Approximate values: calculated results with some random noise added.

System: the B-on-Si substitution with 6 Ti and 2 Si neighbours in the film of the a-Ti₀.₅₀Si₀.₅₀-on-Si contact (site 9, sample 8); functional: approximate r2SCAN (VASP, relaxed); change in electron Schottky barrier height: 0.09 eV.
With the approximate r2SCAN (Ansatz, unrelaxed) functional, the change in electron Schottky barrier height for As-doped a-Ti₀.₅₀Si₀.₅₀/Si contact sample 26 (dopant on Si site 2, layer 2, coordination: 1 Ti + 4 Si) works out to -0.22 eV.
The change in electron Schottky barrier height obtained with approximate r2SCAN (VASP, unrelaxed, spin orbit: False) for B-doped a-Hf₀.₅₀Si₀.₅₀/Si contact sample 3 (dopant on Si site 2, layer 1, coordination: 3 Hf + 3 Si) is about 0.20 eV.
Approximate r2SCAN (VASP, relaxed) change in electron Schottky barrier height for the B-on-Si defect in atomic layer 3 (site 1, next to 4 Si atoms) of the Si/amorphous Zr₀.₅₀Si₀.₅₀ junction, sample 4: 0.22 eV.
Note that the approximate HSE06+SOC change in electron Schottky barrier height for Se for Si in the film (site 13, with 6 Ti and 1 Si as neighbours) at a contact of amorphous Ti0.50Si0.50 on Si, sample 8 is 0.04 eV.
Approximate r2SCAN (VASP, relaxed, spin orbit: False) | the In-on-Si defect in atomic layer 3 (site 4, next to 4 Si atoms) of the Si/amorphous Ti₀.₅₀Si₀.₅₀ junction, sample 3 | change in electron Schottky barrier height | about 0.42 eV
When S-doped a-Ti₀.₅₀Ge₀.₅₀/Ge contact sample 3 (dopant on Ge site 4, layer 1, coordination: 2 Ti + 3 Ge) is treated with approximate r2SCAN (VASP, relaxed, force limit: 0.01), the change in electron Schottky barrier height is -0.3 eV.
For the sulfur dopant occupying germanium site 3, surrounded by 4 Ti and 3 Si, in the film of an a-Ti₀.₅₀(Si,Ge)0.50-on-Si₀.₅Ge₀.₅ contact (wide sample 3), the change in electron Schottky barrier height at the approximate r2SCAN (VASP, unrelaxed, k points: 3) level of theory is 0.06 eV.
With approximate HSE06 (VASP, unrelaxed), the change in electron Schottky barrier height for Se for Si in plane 1 (site 2, with 2 Ti and 3 Si as neighbours) at a contact of amorphous Ti0.50Si0.50 on Si, sample 13 is about -0.3 eV.
The change in electron Schottky barrier height that approximate r2SCAN (VASP, relaxed) assigns to the Si-site Ga impurity in the amorphous overlayer of Ti₀.₅₀(Si,Ge)0.50/Si₀.₅Ge₀.₅ contact sample #9 (site #3, neighbors Ti ×6, Ge ×1, Si ×1) is about 0.06 eV.
The approximate HSE06 (Ansatz, unrelaxed) value of the change in electron Schottky barrier height for the phosphorus dopant replacing germanium at site 4 of atomic plane 3 (coordinated by 3 Ge and 1 Si) at the interface between Si₀.₅Ge₀.₅ and amorphous Ti₀.₅₀(Si,Ge)0.50, sample 4 is about -0.4 eV.
What does approximate r2SCAN (VASP, relaxed) give for the change in electron Schottky barrier height of Ga-doped a-Ti₀.₅₀Ge₀.₅₀/Ge contact sample 1 (dopant on Ge site 1, layer 1, coordination: 1 Ti + 4 Ge)? about 0.09 eV.
The approximate r2SCAN (Ansatz, on VASP's structure) result for the change in electron Schottky barrier height of S for Si in the film (site 1, with 2 Ti and 4 Si as neighbours) at a contact of amorphous Ti0.50Si0.50 on Si, wide sample 4 is about 0.10 eV.
